Estimated by a model fitted to DFT

## monoclinic HfO2 (P21/c), Sc-on-Hf substitution directly beside substitutional Mn on the Hf site
ML-predicted HSE06 results
association energy for Mn_Hf(0) + Sc_Hf(-1) → Mn_Hf–Sc_Hf(-1): 0.1 eV